A fitted model's guesses for real and hypothetical materials:

Formula & Space group & Method & Remark & Estimated VBM–CBM gap [eV] \\
\hline
KBaTlGe & F-43m & ML-hybrid DFT (HSE06) & - & 0.61 \\
cubic Rb₂HgC₄N₄ & - & ML-hybrid DFT (HSE06) & - & 6.82 \\
C8H9NO9Zn & P-1 & ML-GW (G0W0 from r2SCAN) & - & 5.10 \\
Zr6WAuSe12S3 & P-1 & ML-HSE06+D3 & - & 0.20 \\
BaZnSbTe4 & R3m & ML-HSE06 with spin-orbit coupling & - & 0.00 \\
monoclinic CoSc₂Si₂ & C2/m & ML-hybrid DFT (HSE06) & - & 0.00 \\
orthorhombic ordered Mg₀.₅Zn₀.₅SrO₂ & Cmcm & ML-hybrid DFT (HSE06) & - & 4.25 \\
triclinic ordered Cs₅.₅K₃.₅Bi₄As₃P & P1̄ & ML-hybrid DFT (HSE06) & - & 0.90 \\
orthorhombic AgCsH₂I₂Cl₂ & I222 & ML-hybrid DFT (HSE06) & - & 4.12 \\
hexagonal NiRh₃Ca₂ & P6₃/mmc & ML-hybrid DFT (HSE06) & - & 0.00 \\
Si3Sb6Te3PdPt3 & Pmn21 & ML-hybrid DFT (HSE06) & - & 0.00 \\
monoclinic Ga₂Sr₃O₆ & P2₁/c & an ML model of an optimally tuned hybrid with spin-orbit coupling & - & 5.74 \\
monoclinic Sn₂K₄O₇ & C2/m & ML-hybrid DFT (HSE06) & - & 3.86 \\
Pd8O(O2)7 & C2/m & ML-hybrid DFT (HSE06) & - & 1.46 \\
trigonal Mo₃FeV₃Al₂C₃ & P3m1 & ML-hybrid DFT (HSE06) & - & 0.00 \\
monoclinic C₆H₉Cl₃O₃ & C2 & ML-hybrid DFT (HSE06) & - & 6.14 \\
orthorhombic Al₄PS₂Br₅ & Cmc2₁ & ML-hybrid DFT (HSE06) & - & 4.14 \\
monoclinic AlRb₆P₃ & P2₁/m & ML-hybrid DFT (HSE06) & - & 1.21 \\
triclinic gadolinium hafnate & P1 & ML-hybrid DFT (HSE06) & - & 5.85 \\
tetragonal GaAu₂LaP & P4/nmm & ML-hybrid DFT (HSE06) & - & 0.00 \\
Na2MgGeTe2Se2 & C2/c & ML-HSE06+D3 & - & 1.63 \\
orthorhombic CuLuCaS₃ & Cmcm & ML-hybrid DFT (HSE06) & - & 2.25 \\
triclinic Ge₁₆H₂₆Cl₂N₄O₄Pt & P1̄ & ML-hybrid DFT (HSE06) & - & 2.93 \\
monoclinic S₁₂H₈CuN₈SrO₄ & C2/c & ML-hybrid DFT (HSE06) & - & 2.85 \\
trigonal Bi₁₈Ga₄Sb₅N & P3m1 & ML-hybrid DFT (HSE06) & - & 0.00 \\
trigonal Mo₄MnSrNiB₇N₇SeS₇Cl₆ & P3̄ & ML-hybrid DFT (HSE06) & - & 1.67 \\
orthorhombic YBO₂Se & Cmc2₁ & ML-hybrid DFT (HSE06) & - & 3.27 \\
orthorhombic CsNbO₉S₂ & Pnma & ML-hybrid DFT (HSE06) & - & 4.53 \\
rhombohedral MnCu₂N₂ & R3̄m & ML-hybrid DFT (HSE06) & - & 0.00 \\
tetragonal Tm₇S₉ & P4/mmm & ML-hybrid DFT (HSE06) & 4f levels left out & 0.00 \\
Co2VF8 & C2/m & ML-hybrid DFT (HSE06) & - & 2.35 \\
ZnVSi2O6 & C2/c & ML-GW (G0W0 from HSE06) & - & 3.69 \\